Estimated by a model fitted to DFT

| crystal | theory | remark | work of separation W_sep [J/m2] |
|---|---|---|---|
| MgPdF6(01-12) deposited on TeO2(100) | estimated r²SCAN+rVV10 | - | 0.36 |
| OsB2(210) covered by Sc(0001) | estimated r²SCAN+rVV10 | this method has passed no lab check, and failed one on pairs that react | 4.31 |
| P63/mmc Ru2B3(10-12) on P-6m2 TaN(10-11) | estimated r²SCAN+rVV10 | - | 4.48 |
| Fd-3m LiGa(110) on I4/m Hf5Te4(100) | estimated r²SCAN+rVV10 | - | 0.7 |
| P6/mmm LaGa2(10-11) on P4/nmm ThOS(001) | estimated r²SCAN+rVV10 | this method failed a lab check: work of separation | 0.98 |
| Co2FeAl(111) deposited on Co2FeGa(111) | estimated r²SCAN+rVV10 | - | 6.37 |
| TmAu(100) deposited on monoclinic BiVO4(010) | estimated r²SCAN+rVV10 | this method failed a lab check: work of separation | 2.87 |
| Ta2C(01-11) deposited on Ag2GeS3(010) | estimated r²SCAN+rVV10 | this method failed a lab check: work of separation | 2.43 |
| ZnF2(110) covered by Cu3Au(111) | estimated r²SCAN+rVV10 | this method failed a lab check: a work of adhesion's change between two substrates | 0.68 |
| Mg(10-10) deposited on LaRh2(110) | estimated r²SCAN+rVV10 | - | 2.5 |
| Au(110) deposited on body-centered cubic W(100) | estimated r²SCAN+rVV10 | - | 3.98 |
| NbFeSb(100) deposited on Ba2CaWO6(110) | estimated r²SCAN+rVV10 | - | 1.87 |
| YMg(111) deposited on ZrTe2(0001) | estimated r²SCAN+rVV10 | - | 1.63 |
| TaAs2(20-1) deposited on NaN3(01-12) | estimated r²SCAN+rVV10 | this method failed a lab check: work of separation | 0.38 |
| NbIr(101) deposited on Mo5Si3(110) | estimated r²SCAN+rVV10 | - | 4.54 |
| P-3m1 Sb2Te(0001) on Fm-3m Cs2PbCl6(110) | estimated r²SCAN+rVV10 | this method failed a lab check: work of separation | 0.38 |
| Mo2C(101) deposited on TaN(10-11) [P-62m] | estimated r²SCAN+rVV10 | - | 3.77 |
| I-4 Cu2ZnSnS4(100) on I41/amd In2S3(001) | estimated r²SCAN+rVV10 | - | 0.31 |
| YNiBi(100) deposited on SnO2(110) | estimated r²SCAN+rVV10 | - | 1.92 |
| TaO2(100) deposited on Ba2ZrS4(001) | estimated r²SCAN+rVV10 | this method failed a lab check: work of separation | 0.94 |
| P63/mmc WS2(0001) on Fm-3m Ar(111) | estimated r²SCAN+rVV10 | - | 0.12 |
| WC-terminated W2C(110) covered by Ir(111) | estimated r²SCAN+rVV10 | this method has passed no lab check, and failed one on pairs that react | 4.61 |
| YPt3(110) deposited on TiSi(001) | estimated r²SCAN+rVV10 | - | 4.3 |
| VNi3(112) deposited on Ba3P14(010) | estimated r²SCAN+rVV10 | this method failed a lab check: work of separation | 2.19 |